amorphous (SiO2)0.901(Ta2O5)0.038(Al2O3)0.033(B2O3)0.027
functional: ML-r2SCAN+rVV10
remark: a learned potential made the glass
mass density: 2.57 g/cm^3

MgAg4Pt5 in P4/mmm
functional: ML-DFT (r2SCAN)
ħω_p: 6.65 eV

La4ZrZn2SnO12 in C2/c, No. 15, (010) face
functional: an ML model of the study of adsorption in HSE06 (starting from r2SCAN's structures)
HSE06 adsorption energy of H2O: -0.97 eV

ScFe3B3As5 in Fd-3m, No. 227, (110) face
functional: ML-RPBE
RPBE ΔE_ads(*H): -0.25 eV

Ga4AsN3 in P-43m
functional: ML-DFT (r2SCAN)
average linear thermal expansivity at room temperature: 4.9 10⁻⁶/K

Zn5Al2S8 in C2, No. 5
functional: ML-DFT (r2SCAN)
static ε_r: 8.2

Al0.125Ga0.875As/Al0.8125Ga0.1875As heterojunction on GaAs(110)
functional: ML-HSE06 with spin–orbit coupling
remark: this method failed a lab check
VBO (Al0.125Ga0.875As − Al0.8125Ga0.1875As): 0.40 eV

FrLiCdPo2 in I-4m2, No. 119
functional: ML-hybrid DFT (HSE06)
estimated E_gap: 1.28 eV

RbNaPtP2 in Cmcm
functional: ML-DFT (r2SCAN)
formation energy: -0.62 eV atom⁻¹

amorphous Si0.93Mg0.07O1.707N0.148
functional: ML-DFT (r2SCAN)
remark: a learned potential made the glass
energy of formation: -2.72 eV atom⁻¹

HfZr7Be4O20 in P21/c, No. 14
functional: ML-DFT (r2SCAN)
remark: without LO-TO splitting
highest optical phonon frequency at Γ: 899 cm^-1

EuRhAsO in P4/nmm, No. 129
functional: ML-DFT (r2SCAN)
modulus of elasticity in shear: 45.5 GPa